Ba₃GeS(10-17) in R-3, #148
functional: ML-r2SCAN meta-GGA
surface energy per unit area: 0.44 J/m2

Pd₃NiFe₈(101) in P4/mmm, #123
functional: ML-r2SCAN meta-GGA
surface energy per unit area: 2.15 J/m2

BaSb₂Te₄(100) in Pnma, #62
functional: ML-r2SCAN meta-GGA
surface energy per unit area: 0.24 J/m2

Lu₅C₃S₂(10-11) in R-3m, #166
functional: ML-r2SCAN meta-GGA
surface energy per unit area: 1.58 J/m2

In₂La₄GeTe(011) in Ama2, #40
functional: ML-r2SCAN meta-GGA
surface energy per unit area: 0.77 J/m2

HfAlBO₅(011) in Fmmm, #69
functional: ML-r2SCAN meta-GGA
surface energy per unit area: 0.95 J/m2

InHg₂AgSe₄(111) in I-42m, #121
functional: ML-r²SCAN+rVV10
surface energy per unit area: 0.39 J/m2

Y₃TePd₁₀Au₃(3-1-21) in R-3, #148
functional: ML-r²SCAN+rVV10
surface energy per unit area: 1.52 J/m2

Pd₅Si(102) in Pmmn, #59
functional: ML-r2SCAN meta-GGA
surface energy per unit area: 1.57 J/m2

Cu₄LiO₈(010) in C2/m, #12
functional: ML-r2SCAN meta-GGA
surface energy per unit area: 0.32 J/m2

GaRhSc₂(001) in P4/mmm, #123
functional: ML-r²SCAN+rVV10
surface energy per unit area: 1.75 J/m2

Al₂GaAs₃(021) in Cc, #9
functional: ML-r2SCAN meta-GGA
surface energy per unit area: 0.87 J/m2

YSF(100) in P4/nmm, #129
functional: ML-r²SCAN+rVV10
surface energy per unit area: 1.10 J/m2

MoCr₂YO₆(3-2-12) in R3, #146
functional: ML-r²SCAN+U
surface energy per unit area: 1.60 J/m2

ScSi(021) in Pnma, #62
functional: ML-r2SCAN meta-GGA
surface energy per unit area: 1.46 J/m2

TiAg₂Na₂S₄(102) in I-42m, #121
functional: ML-r²SCAN+rVV10
surface energy per unit area: 0.49 J/m2